Estimates, from a fitted model

# ML-estimated Debye temperature θ_D [kelvins]; ML-estimated bulk modulus [gigapascals]; ML-estimated formation energy [eV atom⁻¹]
MgCo2As2 is 317 90 -0.39
Ta0.81V0.19 (Im-3m) is 256 180 -0.01
MgNiY is 277 61 -0.29
Li4Pt3Si0.5Ge0.5 is 253 100 -0.65
BMo3 is 547 300 -0.26
Ba2RhSn8 is 198 48 -0.51
MgCu2P2 is 343 90 -0.38
EuBiSTeO is 184 57 -1.56
Ca0.99Eu0.01Co1.86As2 is 273 66 -0.64
Nb0.07Se2Ti0.93 is 228 38 -1.20
CdIr2 is 243 210 0.11
Ru0.33Rh0.67 (Fm-3m) is 505 280 0.01
BaAs2Br2 is 168 22 -1.38
NbGeS2 is 318 80 -0.96
Co1.25Ge0.9Si0.1 is 411 170 -0.24
LaNi2P0.96Ge1.04 (I4/mmm) is 369 120 -0.89
In3Fe5O12 is 503 180 -1.77
AlS3 is 312 26 -0.88
Ag0.03Ta0.8Sb0.2S2 is 234 60 -0.96
Te2Bi is 156 34 -0.11
OOsTlY (P4/nmm) is 224 120 -1.35
In0.91Fe0.09Sb is 197 48 -0.13
Al0.02Ga0.98 is 306 60 -0.06
Ho0.04Y1.96Sn8Rh is 227 70 -0.53
Ga4Pd is 299 90 -0.33
ZrNb3Co12Ir12C6 is 349 300 -0.22
Hf0.3Ta0.7 is 194 150 -0.04
B17H17O2 is 352 12 -0.32
CeV2Si20 is 563 110 -0.18
K3Ni6Te6Se is 168 32 -0.50
PrPtSi is 243 140 -1.16
Nb8.17Ni4.83 is 374 210 -0.16